formula	symmetry	case	theory	remark	VBM depth below vacuum [eV]
DySiSe3 (0001)	R-3	-	ML-r2SCAN+rVV10	4f levels left out	6.53
CdGaSbTe (11-20)	R3m	-	ML-r²SCAN	-	5.08
NaSrCuSiTe4 (100)	I-4	-	ML-r²SCAN	-	5.04
Sr2MgTaO5F (100)	Cm	-	ML-r²SCAN	-	5.76
MgP4 (magnesium tetraphosphide)	P21/c	(100)-oriented surface	ML-r²SCAN	-	4.10
sodium neptunium fluoride NaNpF6	Fm-3m	(111)-oriented surface	ML-r²SCAN	-	7.19
MnS2 (manganese disulphide)	Pa-3	(100)-oriented surface	ML-r²SCAN	-	5.15
Ca2GaSbN4 (120)	Pmn21	-	ML-r²SCAN	-	3.66
BePtS2	P42/mmc	(211) surface	ML-r2SCAN+rVV10	-	5.87
KAlH4	Pnma	(001) surface	ML-r²SCAN	-	6.69
Sr2SiO4	C2/c	(130) surface	ML-r²SCAN	-	4.95
strontium gallium vanadium nitride Sr2GaVN4	I-42m	(111)-oriented surface	ML-r2SCAN+rVV10	-	3.27
AsInO3 (10-10)	P63/mmc	-	ML-r²SCAN	-	5.84
SbSc3Ge6Te12 (10-1)	P-1	-	ML-r²SCAN	-	4.87
calcium uranium oxide CaUO3	Pnma	(100)-oriented surface	ML-r²SCAN	-	3.20
WOCl3 (tungsten(V) oxytrichloride)	P42/mnm	(100)-oriented surface	ML-r²SCAN	-	6.74